Hf2In3N4 [P-421m] | ML-r2SCAN | electron-phonon resistivity at 300 K: 29 μΩ·cm
MgLu2GeAs4 [I-42m], vacant As site (Va_As) | ML-DD-RSH-CAM (remark: further charges may be stable) | ε(+1/0) − Ev: 0.8 eV
MoSSe monolayer (Se side down)/ZrSiS | ML-r2SCAN+rVV10 | work of separation without relaxation: 0.3 J m-2
CoNbO4 [C2/m], neutral vacant O site (Va_O), O-rich | ML-r2SCAN+rVV10 | formation energy E_f: 3.8 eV
PbHfO3/KTaO3 on BaHf0.5Sn0.5O3(001) | an ML model of a dielectric-dependent hybrid with spin–orbit coupling (remark: this method failed a lab check) | conduction band step from PbHfO3 to KTaO3: -0.6 eV
Cs2Ba3W3Re2O20 [I41/a] | ML-r2SCAN0 | static dielectric constant ε0: 7
O-terminated PtCoO2 (01−11) (delafossite type) covered by W (110) | ML-r2SCAN+rVV10 (remark: this method failed a lab check) | reversible work per unit area to separate the interface into two free surfaces: 3.8 J m-2
Ti23RuO48 [Cm] | ML-HSE06 | ε∞: 5.3
MgThAu2Sn2 [P-4m2] | ML-r2SCAN | shear modulus: 39 GPa
LaRh2/α-Ga2O3 (11-20) interface | ML-r2SCAN with HSE06 band edges (remark: this method failed a lab check) | electron Schottky barrier: 0.7 eV
HgZn3In2As2S4 [P1] | ML-HSEsol | predicted energy band gap: 1.5 eV
glassy Mo0.48C0.28H0.24 (ρ = 2.262 g/cm³) | ML-r2SCAN+rVV10 (remark: a learned potential made the glass) | formation energy per atom (E_form): 0.2 eV/atom
CaAl4O7 (110)/SrMg2Bi2 (0001) heterojunction | ML-r2SCAN+rVV10 with HSE06 band edges | valence band step from SrMg2Bi2 to CaAl4O7: -4.6 eV
Hf4InN [P2/m] | ML-PBEsol | bulk modulus B: 136 GPa
Fe2GaGe [Fm-3m] | ML-r2SCAN | bulk modulus B: 128 GPa
CuNi4O5 [Pnnm] | ML-r2SCAN+U | bulk modulus B: 198 GPa